Machine-learned estimates follow: all values approximate what the named method would give, and none is a calculation or measurement. Some random noise has been added.

For reference, the ML-predicted HSE06 pairing energy for neutral defects (> 0 is attractive) for a sodium interstitial next to a gold substitutional in Si-I is 1.2 eV.
In the ML-predicted HSE06 description of the O_i defect bound to the vacancy-dopant cluster SbV in Ge (remark: all defects neutral), the binding energy of the added interstitial is about 1.9 eV.
In the ML-predicted HSE06 description of a vacancy of Be next to S on O's site in wurtzite BeO (P63mc), the pair binding energy (neutral defects, isolated defects minus complex) is about 3.2 eV.
The ML-predicted r2SCAN result for the dopant segregation energy (positive if the dopant prefers the semiconductor interior to every interface site) of substitutional S on the Si site at the junction of IrSi and Si (110) (remark: an idealized interface) is -2.33 eV.
With exchange and correlation described by ML-predicted HSE06, the pairing energy for neutral defects (> 0 is attractive) for a Li-on-Si substitution complexed with a Ru-on-Ge substitution in zinc blende SiGe (alloy in an ordered configuration) is 1.4 eV.
